Surrogate-model predictions

TaB2(10-11) (P6/mmm) grown on RbLaSe2(0001) (R-3m); ML-predicted r2SCAN+rVV10 (remark: this method failed a lab check: work of separation); ideal work of separation 0.33 J/m²
Fd-3m LaMg2(111) on P63/mmc Nd(0001); ML-predicted r2SCAN+rVV10; ideal work of separation 1.71 J/m²
LaCd(110) (Pm-3m) grown on Ni5Ge3(110) (C2); ML-predicted r2SCAN+rVV10; ideal work of separation 2.78 J/m²
Pbcn V2C(111) on R-3m PtCoO2(01-12); ML-predicted r2SCAN+rVV10; ideal work of separation 3.78 J/m²
Fm-3m Pb(100) on Fm-3m ScS(100); ML-predicted r2SCAN+rVV10; ideal work of separation 0.68 J/m²
GaF3(11-20) (R-3c) grown on ZnSnAs2(110) (I-42d); ML-predicted r2SCAN+rVV10; ideal work of separation 0.55 J/m²
MgCl2(0001) (P-3m1) grown on CaZn2As2(0001) (P-3m1); ML-predicted r2SCAN+rVV10; ideal work of separation 0.21 J/m²
HgIn(10-14) (R-3m) grown on Cu(111) (Fm-3m); ML-predicted r2SCAN+rVV10; ideal work of separation 1.98 J/m²
W(110) (Im-3m) grown on Fe2B(001) (I4/mcm); ML-predicted r2SCAN+rVV10; ideal work of separation 5.85 J/m²
YSe(100) (Fm-3m) grown on Hf5Ge3(10-10) (P63/mcm); ML-predicted r2SCAN+rVV10; ideal work of separation 1.99 J/m²
Mo(110) (Im-3m) grown on SnO2(110) (P42/mnm); ML-predicted r2SCAN+rVV10 (remark: this method failed a lab check: work of separation); ideal work of separation 2.57 J/m²
P63/m Nb3S4(11-20) on Fm-3m KBr(100); ML-predicted r2SCAN+rVV10 (remark: this method failed a lab check: work of separation); ideal work of separation 0.23 J/m²
Co2FeAl(110) (Fm-3m) grown on In(101) (I4/mmm); ML-predicted r2SCAN+rVV10; ideal work of separation 2.16 J/m²
C2/m Pt3Si(10-1) on Cmc21 HfGeTe4(010); ML-predicted r2SCAN+rVV10 (remark: this method failed a lab check: work of separation); ideal work of separation 0.77 J/m²
W2B(001) (I4/mcm) grown on Pt(100) (Fm-3m); ML-predicted r2SCAN+rVV10; ideal work of separation 6.74 J/m²
PrMg(100) (Pm-3m) grown on TiAl3(101) (I4/mmm); ML-predicted r2SCAN+rVV10; ideal work of separation 2.57 J/m²
Pnma Co2Si(100) on Pnma NiGe(001); ML-predicted r2SCAN+rVV10; ideal work of separation 3.64 J/m²
Co2AlSi2(01-11) (P-3m1) grown on KMgF3(100) (Pm-3m); ML-predicted r2SCAN+rVV10 (remark: this method failed a lab check: work of separation); ideal work of separation 0.68 J/m²
Ba(110)/TiAl-terminated Ti3AlC(001); ML-predicted r2SCAN+rVV10 (remark: this method has passed no lab check, and failed one on pairs that react); ideal work of separation 1.39 J/m²
ZrGe(110) (Pnma) grown on IrSi(101) (Pnma); ML-predicted r2SCAN+rVV10; ideal work of separation 2.89 J/m²
HfMo2(100) (Fd-3m) grown on SrZrN2(10-14) (R-3m); ML-predicted r2SCAN+rVV10 (remark: this method failed a lab check: work of separation); ideal work of separation 1.97 J/m²
Sc5Si3(10-10) (P63/mcm) grown on Sr2Nb2O7(010) (Cmc21); ML-predicted r2SCAN+rVV10 (remark: this method failed a lab check: work of separation); ideal work of separation 2.41 J/m²
F-43m CdTe(110) on I4/mmm Sr4As2O(001); ML-predicted r2SCAN+rVV10; ideal work of separation 0.54 J/m²
Hf3Te2(001) (I4/mmm) grown on NaHF2(01-12) (R-3m); ML-predicted r2SCAN+rVV10 (remark: this method failed a lab check: work of separation); ideal work of separation 0.18 J/m²